Machine-learning estimates, not calculations

According to ML-predicted r2SCAN+rVV10, a Bi₂Ru₂O₇ (111) (Fd3̄m)/Cu₂GeTe₃ (101) (Imm2) stack has a work of separation (WoS) of 1.27 J/m2.
At the ML-predicted r2SCAN+rVV10 level, an YSi (001) (Cmcm)/NiF₂ (100) (P4₂/mnm) stack (remark: this method failed a lab check: work of separation) shows a work of separation (WoS) of 1.04 J/m2.
According to ML-predicted r2SCAN+rVV10, Fm-3m ThSe(100) on Fm-3m InTe(100) has a work of separation (WoS) of 1.62 J/m2.
At the ML-predicted r2SCAN+rVV10 level, a CoGa (110) (Pm3̄m)/Si₂N₂O (110) (Cmc2₁) stack (remark: this method failed a lab check: work of separation) shows a work of separation (WoS) of 1.52 J/m2.
According to ML-predicted r2SCAN+rVV10, a HfMo₂ (111) (Fd3̄m)/CaSnO₃ (0001) (R3̄) stack (remark: this method failed a lab check: work of separation) has a work of separation (WoS) of 2.19 J/m2.
According to ML-predicted r2SCAN+rVV10, a Zn (0001) (P6₃/mmc)/NiTiO₃ (101̄1) (R3̄) stack (remark: this method failed a lab check: work of separation) has a work of separation (WoS) of 1.07 J/m2.
At the ML-predicted r2SCAN+rVV10 level, Fm-3m TiN(100) on Fm-3m PbSe(110) (remark: this method failed a lab check: work of separation) shows a work of separation (WoS) of 0.92 J/m2.
According to ML-predicted r2SCAN+rVV10, P63/mmc Ta3AlC2(0001) on Im-3m Ta(110) has a work of separation (WoS) of 5.65 J/m2.
According to ML-predicted r2SCAN+rVV10, a HoS (100) (Fm3̄m)/Hf₃AlN (001) (Cmcm) stack has a work of separation (WoS) of 1.84 J/m2.
According to ML-predicted r2SCAN+rVV10, an YSb (100) (Fm3̄m)/InBi (001) (P4/nmm) stack has a work of separation (WoS) of 0.47 J/m2.
According to ML-predicted r2SCAN+rVV10, a ZrTe₂ (0001) (P3̄m1)/NbAs (103) (I4₁md) stack has a work of separation (WoS) of 0.53 J/m2.
At the ML-predicted r2SCAN+rVV10 level, a NbSb₂ (101̄) (C2/m)/V₆Si₅ (010) (Ibam) stack shows a work of separation (WoS) of 2 J/m2.
At the ML-predicted r2SCAN+rVV10 level, a NbB (010) (Cmcm)/Ti₉Se₂ (010) (Pbam) stack shows a work of separation (WoS) of 3.24 J/m2.
According to ML-predicted r2SCAN+rVV10, a SrMg₂As₂ (0001) (P3̄m1)/Li₃As (0001) (P6₃/mmc) stack has a work of separation (WoS) of 1.39 J/m2.
At the ML-predicted r2SCAN+rVV10 level, a Ta₂C (101̄0) (P3̄m1)/Ta₅B₆ (010) (Cmmm) stack shows a work of separation (WoS) of 6.62 J/m2.
At the ML-predicted r2SCAN+rVV10 level, the Au (111)/bismite-structured Bi₂O₃ (1̄01) interface (remark: this method failed a lab check: a work of adhesion's change between two substrates) shows an interfacial cleavage energy of 0.76 J/m2.